Machine-learning estimates, not calculations

compound  theory  remark  work of separation W_sep [J/m2]
TaN (100) [Fm3̄m]/Ti₉Se₂ (100) [Pbam]  estimated r²SCAN+rVV10  -  3.81
P-6m2 LiPd(0001) on Fd-3m CoCr2O4(100)  estimated r²SCAN+rVV10  this method failed a lab check: work of separation  3.13
C2/c LaNbO4(010) on C2/c SrAl4O7(110)  estimated r²SCAN+rVV10  -  1.42
Nb₂C (0001)–Al (001) interface  estimated r²SCAN+rVV10  this method has passed no lab check, and failed one on pairs that react  4.3
MgAl₂O₄ (100) [Fd3̄m]/MgSe (100) [Fm3̄m]  estimated r²SCAN+rVV10  -  1.66
HgCdTe₂ (100) [P4̄m2] [zincblende (110)]/PbTiO₃ (100) [Pm3̄m]  estimated r²SCAN+rVV10  -  0.37
Pm-3m LaPd3(110) on I-43d Th3P4(110)  estimated r²SCAN+rVV10  this method failed a lab check: work of separation  2.71
LaTe (100) [Fm3̄m]/Pd₂B (010) [Pnnm]  estimated r²SCAN+rVV10  -  2.17
TaN (100) [Fm3̄m]/PdS (001) [P4₂/m]  estimated r²SCAN+rVV10  this method failed a lab check: work of separation  2.17
Sr (101̄1) [P6₃/mmc]/Co (101̄0) [P6₃/mmc]  estimated r²SCAN+rVV10  -  2.51
Mo (110) [Im3̄m]/LiPd (101̄1) [P6̄m2]  estimated r²SCAN+rVV10  -  3.16
Co₂MnGe (110) [Fm3̄m]/MoP (101̄0) [P6̄m2]  estimated r²SCAN+rVV10  -  3.39
Pt (110) [Fm3̄m]/NiS (112̄0) [R3m]  estimated r²SCAN+rVV10  -  2.41
CoGa₃ (001) [P4₂/mnm]/TiN (100) [Fm3̄m]  estimated r²SCAN+rVV10  -  1.86
Cu₂SnTe₃ (010) [Imm2]/CuAu (101) [P4/mmm]  estimated r²SCAN+rVV10  -  1.2
V₈N (100) [P4₂/mnm]/ScGe₂ (021) [Cmcm]  estimated r²SCAN+rVV10  -  3.8